{"compound": "monoclinic Al2MnSrO5", "space_group": "P2_1/c, monoclinic", "method": "ML-HSE", "predicted band gap Eg [eV]": 3.64}
{"compound": "monoclinic FeTa2Zr2Ca4Li6O16", "space_group": "P2_1/m, monoclinic", "method": "ML-HSE", "predicted band gap Eg [eV]": 1.45}